A dilute Ni impurity in hafnium in P63/mmc was studied in ML-DFT-r2SCAN, where its ΔH_sol (elemental solute reference) equals 0.69 eV.
Within ML-DFT-r2SCAN, a dilute Fe impurity in yttrium in Im-3m is found to have a ΔH_sol (elemental solute reference) of 1.06 eV.
A dilute Ba solute in Ni in Fm-3m was studied in ML-DFT-r2SCAN, where its ΔH_sol (elemental solute reference) equals 5.00 eV.
A dilute La impurity in calcium in Fm-3m was studied in ML-DFT-r2SCAN, where its ΔH_sol (elemental solute reference) equals 0.57 eV.
A dilute Ca solute in Ru in P63/mmc was studied in ML-DFT-r2SCAN, where its ΔH_sol (elemental solute reference) equals 2.90 eV.
Within ML-DFT-r2SCAN, a dilute Te impurity in elemental silver in P63/mmc is found to have a ΔH_sol (elemental solute reference) of 0.21 eV.
Within ML-DFT-r2SCAN, a dilute Au impurity in fcc copper is found to have a ΔH_sol (elemental solute reference) of 0.11 eV.
Within ML-DFT-r2SCAN, a dilute La impurity in face-centered cubic zinc is found to have a ΔH_sol (elemental solute reference) of 0.23 eV.
A dilute La impurity in fcc gallium was studied in ML-DFT-r2SCAN, where its ΔH_sol (elemental solute reference) equals -0.77 eV.
Within ML-DFT-r2SCAN, a dilute Ba impurity in iridium in Fm-3m is found to have a ΔH_sol (elemental solute reference) of 5.51 eV.
A dilute Co impurity in tin in I41/amd was studied in ML-DFT-r2SCAN, where its ΔH_sol (elemental solute reference) equals 1.30 eV.
Within ML-DFT-r2SCAN, a dilute Ca impurity in face-centered cubic metallic rhodium is found to have a ΔH_sol (elemental solute reference) of 0.47 eV.
Within ML-DFT-r2SCAN, a dilute Cr impurity in aluminum in P63/mmc is found to have a ΔH_sol (elemental solute reference) of -0.23 eV.
A dilute Si impurity in bcc tantalum metal was studied in ML-DFT-r2SCAN, where its ΔH_sol (elemental solute reference) equals -0.68 eV.
Within ML-r2SCAN+rVV10, a dilute Mn impurity in phosphorus in Cmce is found to have a ΔH_sol (elemental solute reference) of 0.64 eV.
Within ML-DFT-r2SCAN, a dilute Zr impurity in rhenium in Im-3m is found to have a ΔH_sol (elemental solute reference) of -0.29 eV.
A dilute Zr impurity in fcc platinum was studied in ML-DFT-r2SCAN, where its ΔH_sol (elemental solute reference) equals -4.37 eV.
Within ML-DFT-r2SCAN, a dilute Ag solute in W in P63/mmc is found to have a ΔH_sol (elemental solute reference) of 2.57 eV.
Within ML-r2SCAN+rVV10, a dilute Sn impurity in indium in R-3m is found to have a ΔH_sol (elemental solute reference) of 0.42 eV.
Within ML-DFT-r2SCAN, a dilute P impurity in bcc chromium metal is found to have a ΔH_sol (elemental solute reference) of -0.10 eV.